Estimates, from a fitted model

# ML-estimated static dielectric constant ε_s; ML-estimated point of fusion [K]
SnBr3 9.9, 380
Ag₀.₉₇Tl₀.₀₃SeF₀.₀₆ (space group P6₃mc) 17.2, 820
Sr₃Er₄O₉ 18.6, 2400
Bi₃NbO₇ 78, 1400
KCdN 13.9, 1000
Sc₂Fe₂TeF₁₀ 8.0, 1200
Sc₂AlCrO₆ 15.6, 2400
LiTaBi₂P₂O₁₁ 30.9, 1400
K₁.₃Ag₀.₇MoO₄ 8.0, 1000
SbPO3 10.4, 730
Sr₂ZnSn₂O₇ 14.7, 1900
Cu₀.₀₅Ag₁.₉₄Te 21.4, 1100
OCl2 4.12, 230
TeSn₀.₁₆Pb₀.₈₄ 438, 1100
BaO₆Ti₂Zn 74, 1700
Li₂Eu₁.₄₅Nb₀.₁₅Ta₂.₈₅O₁₀ 33.0, 1700